1. amorphous Sb5Te89Se6: ML-r2SCAN with HSE06's shift (remark: a learned potential made the glass; this method failed a lab check) estimated optical band gap (Tauc) 0.46 eV
2. orthorhombic Sr2LiTa6Ir2O22 (010) surface (Pmc21): ML-DFT-r2SCAN work function 5.57 eV
3. a-ZrO2 with a largely disordered SiRu metal gate, with 4.5 interfacial O atoms per nm²: ML-DFT-r2SCAN (remark: a learned potential made the glass; this method failed a lab check) effective work function of the metal on the dielectric 4.36 eV
4. orthorhombic Ca2WO5 (Pnma): ML-r2SCANh low-frequency dielectric constant 23.5
5. hexagonal Nd3CuAsS7 (10-10) surface (P63), from the bulk band edges: ML-DFT-HSE06 (remark: 4f levels left out) ionization potential (IP) 5.71 eV
6. monoclinic W2Ag3B2 (C2/m): ML-DFT-r2SCAN enthalpy of formation 0.00 eV atom⁻¹
7. monoclinic Y6SiS5 (C2/m): ML-DFT-HSE06 estimated bandgap energy 0.00 eV
8. MgIrTlH6 (P21): ML-DFT-r2SCAN electronic dielectric permittivity ε_el (r2SCAN meta-GGA) 5.63